These calculated values have been blurred a little, so none is exact

- zircon, ZrSiO4, H_i interstitial beside the O vacancy: approximate HSE06 (remark: the atom fills the vacancy) fixed-charge binding energy for v_O(0) + H_i(+1) → v_O–H_i(+1) 1.77 eV
- β-Ga2O3 in C2/m, complex of Fe on the Ga site and substitutional Hf on the Ga sublattice: approximate HSE06 binding energy, neutral complex from neutral partners 1.11 eV
- zinc-blende ZnSe, H interstitial next to an extra, interstitial H atom: approximate HSE06 binding energy with the Fermi level at the conduction band's bottom 1.76 eV
- α-quartz SiO2, nearest-neighbor pair of a Li interstitial and a vacant Si site: approximate HSE06 (remark: v_Si(-3) may not be converged) reaction energy gain for v_Si(-3) + Li_i(+1) → v_Si–Li_i(-2) 5.43 eV